Crystal & Functional & Remark & Φm,eff [eV] \\
\hline
BiRu deposited on a-ZrO₂, interfacial oxygen 7 nm⁻² & ML-r²SCAN & a learned potential made the glass; this method failed a lab check & 4.96 \\